zirconium monosilicide/gallium nitride (0001) contact by ML-r²SCAN with HSE06 band edges (remark: this method failed a lab check) → electron barrier 0.73 eV
AgInGeO₄ (space group I4̄, No. 82) by ML-hybrid DFT (HSE06) → predicted band gap 2.16 eV
Nb₃Pt₄Ga₂ (space group C2/m, No. 12) by ML-DFT (r2SCAN) → formation energy -0.67 eV per atom
Hf₁₂Zr₆Ti₆O₅(0 1 4) surface (space group Pmmm, No. 47) by ML-DFT (r2SCAN) → surface energy 2.01 J/m²
BaBi8O14 (space group Pbam) by ML-DFT (r2SCAN) → bulk modulus 49.5 GPa
Ca2BiTaO6 (space group Cmc21), Ta migration by the vacancy mechanism, charge: 2, path: the easiest by ML-r²SCAN on a learned potential's paths → migration barrier 2.21 eV
CoI₂O₉ (space group P3̄c1, No. 165) by ML-r²SCAN+U → electron effective mass 1.12 electron masses
Pt2Sn3 on ZnS(110) by ML-DFT (r2SCAN) → interface energy 1.02 J/m²
LaMgPtO₄F(1 0 0) surface (space group C2/c, No. 15) by ML-r²SCAN+rVV10 → ionization energy 5.18 eV
Ce₂V₆Cd₄IrRh₃(0 1 0) surface (space group Cmcm, No. 63) by ML-DFT (r2SCAN) → work function 3.53 eV
NiAsSe3 (space group C2/m), (100) surface by ML-r²SCAN+rVV10 → ionization energy 5.44 eV
amorphous Si63Ca23P14 oxide by ML-DFT (r2SCAN) (remark: a learned potential made the glass) → static dielectric constant 5.78
Mg2SeS (space group P3m1), Cl on S's site by ML-r²SCAN with HSE06 band edges (remark: further charges may be stable) → transition level above valence band (+1/0) 3.71 eV
V₃Ni₄Pt₃W₂ (space group R3m, No. 160) by ML-DFT (r2SCAN) → predicted band gap 0.00 eV
P6₃/mmc ruthenium (101̄1) deposited on Pn3̄m cuprous oxide (111), coincidence cell 2 by ML-r²SCAN+rVV10 (remark: this method failed a lab check) → work of separation 2.97 J/m²
Pb₃Cu₈ZnO₈ (space group P2, No. 3) by ML-r²SCAN+U+rVV10 → formation energy -0.85 eV per atom